Estimates, from a fitted model

For each compound: ML-estimated volume per atom [Å³]; ML-estimated bulk modulus [GPa]
CsLaTiO4: 16.7 68
Ba4LiAuO6 (Cmcm): 17.3 83
Rb4Zn2PbCl12: 29 16.6
K4Ti3O9 (P21/c): 15.8 57
HfAs2: 18.5 129
Mg2TlP2O7: 13.4 58
HfMoBe4: 11.5 165
Al8LaFe4 (I4/mmm): 15.4 114
V3O: 11.5 220
PrGa3(BO3)4: 9.8 167
Te2CuS: 25 46.3
Sr2ScSi4H4N9: 11.3 101
Cs2RbNiF6: 19.2 29.9
F4NiZn: 11.3 108
NdTa6.8Nb0.2O19: 12.4 191
KZn4H18SeClO16 (P-3): 10.2 32.0
RbEuAs: 35 24.1
Ba4Sr4GeBi4O16: 17.8 61
K2MgBr4: 32 18.3
Ba5Er8Co4O21 (I4/m): 14.0 132
Mn3As4O6F6: 14.5 54
EuGe2Au2: 21 82
Rb2LiMnO4: 16.4 40.3
La3SmWO9: 14.6 128